ML-r2SCAN predicts that tetragonal Co7 Pd3 Sc9 Ta7 [P4/nmm, No. 129] has an imaginary part of the dielectric constant due to interband transitions at 1.25 eV of 30.3. ML-r2SCAN gives WNb4 [C2/m] an imaginary part of the dielectric constant due to interband transitions at 1.25 eV of 14.3.